Predictions of a model fitted to DFT for known or invented materials (not first-principles results).

[ML-r2SCAN+U] Cs3K3VMoO8 [P-1], for T = 300 K: lattice thermal conductivity = 0.84 W/(m K)
[ML-r2SCAN and r2SCAN+rVV10] BaSe3 [P-42_1m]: reflectance below the gap = 0.214